Machine-learning estimates for real and hypothetical materials (not first-principles results):

SrCaMnMoO6 [I222] by ML-r²SCAN+U => formation enthalpy -2.64 eV atom⁻¹